Estimates, from a fitted model

Columns: ML-estimated band-gap energy [electron-volts]; ML-estimated bulk modulus B [GPa]
BaAg2SiSe4 1.8, 42.3
SrSc2O4 5.5, 151
NaAl2F7 11.9, 77
K2Sm4Ag4S9 2.2, 51
MnAg2SnTe4 0.78, 37.8
Cs2AgCl2I 3.7, 15.7
K2GeSeS2 2.7, 19.1
Cs2B10H6O19 [P-1] 6.5, 23.8
Ca2GaClS3 3.4, 44.7
Sc0.1Ga0.9N 3.5, 185
BaAl2SiS6 4.1, 39.3
BeSi0.03Ge0.97O4H2 6.0, 58
Cr3.6InCo0.4NiS8 0.76, 90
K4Al3P2IO11 5.6, 43.6
Ge2HN3 3.9, 104
TlO 1.4, 59
Mn3CuO8 0.9, 138
BePtS2 1.5, 102
Mn0.08TePb0.92 0.40, 40.2
Li5AlH9Br5N4 5.2, 18.5
Na3As2B [C2/c] 1.9, 20.8
Mg6Si7 0.9, 63
Pb6Al4La14O33 3.7, 95
Ag0.0205Cu2.0295Ni0.98Sn0.99Se4 1.0, 61